{"compound": "Cd2AgAl4In3", "space_group": "P-4m2, no. 115", "method": "ML-DFT (r2SCAN)", "incompressibility [GPa]": 62}
{"compound": "Zr", "space_group": "P6/mmm", "system": "dilute Te solute", "method": "ML-DFT (r2SCAN)", "solution energy relative to the elemental solute [eV]": -1.16}
{"compound": "MoSi2/Ge(111) contact", "method": "ML-r2SCAN with HSE06 band edges", "remark": "this method failed a lab check", "Schottky barrier Φ_n [eV]": 0.70}
{"compound": "Hg2SiS4", "space_group": "Pnma, no. 62", "system": "vanadium substitutional on Hg", "method": "ML-r2SCAN with HSE06 band edges", "remark": "further charges may be stable", "(1+/0) defect level above the top of the valence band [eV]": 1.40}